Approximate values: calculated results with some random noise added.

Within approximate DFT-HSE06, the trap level E_t − E_v (−/0) for a carbon–hafnium defect pair (C_N–Hf_Al) in w-AlN comes to about 5.47 eV.
For Ta migration by the interstitial mechanism in ZrO2 (P21/c, monoclinic, charge +5) (remark: The lowest form's or the saddle's largest moves, in the smaller cell and then in HSE06, add up to over 0.8 Å, so HSE06's value is less sure), we find the approximate DFT-r2SCAN upper limit of the migration energy within the (0 1 0) plane to be about 2.37 eV.
When a carbon–yttrium defect pair (C_Al–Y_Al) in alpha-Al2O3 (R-3c) is treated with approximate DFT-HSE06, the trap level E_t − E_v (0/+) is about 4.83 eV.
Next is VSe2/1L PtS2 (remark: this method failed a lab check: a barrier's change between two contacts, against spectra), where approximate r2SCAN+rVV10 with HSE06 band edges puts the hole Schottky barrier at 1.71 eV.
The predicted energy of the highest-lying transition state in which the impurity atom moves for V_O-mediated F_O diffusion in bixbyite Y2O3 (Ia-3, q=+1), using approximate DFT-r2SCAN, is about 1.58 eV.
Result for a BiCuS2(001)/Sr2NI(10-14) heterostructure, approximate r2SCAN+rVV10 with HSE06 band edges level, conduction-band edge of BiCuS2 above that of Sr2NI: -1.69 eV.
With approximate HSE06 with spin–orbit coupling, the shift in the Schottky barrier for electrons for the Sn-for-Si substitution in layer 1 of a-Hf0.50Si0.50/Si interface sample 3 (site 2, NN: 3 Hf + 3 Si) is about 0.10 eV.
In the approximate DFT-r2SCAN description of an aluminum–nitrogen defect pair (Al_Zr–N_O) in ordered Hf0.5Zr0.5O2 (Pc, an ordered alloy), the lowest energy found at a separation of 4.17 Å relative to the nearest-neighbor pair (charge state -2) is -0.2 eV.
Q: What is the approximate DFT-HSE06 metastable trap level E_t − E_v (+/2+) for interstitial F next to interstitial F in 4H-SiC (P63mc) (remark: the host may rearrange around F_i–F_i(+2))? A: about 0.75 eV.
Turning to the 2D heterostructure LaOI/ZrSeS, the approximate r2SCAN+rVV10 with HSE06 band edges conduction-band edge of LaOI above that of ZrSeS amounts to about 2.1 eV.
Question: For a magnesium–vacancy defect pair (Mg_Al–V_N) in wurtzite AlN (P63mc), what is the trap level E_t − E_v (+/2+) in approximate PBE0? Answer: about 1.16 eV.
